Output of a DFT surrogate for known or invented materials (not calculations).

Task: estimate the ML-r²SCAN result for In₂Hf₅B₈ (#12).
Answer: bulk modulus B_0 157 GPa

Q: What does ML-r²SCAN give for CsW₂O₉V (#19)?
A: The bulk modulus B_0 is 44.5 GPa.

Q: What does ML-r²SCAN give for Ca₂Ni₄SiGa (#164)?
A: The bulk modulus B_0 is 85 GPa.

Q: What does ML-PBEsol give for Cr₆Ca₁₆RbN₁₇ (#25)?
A: The bulk modulus B_0 is 74 GPa.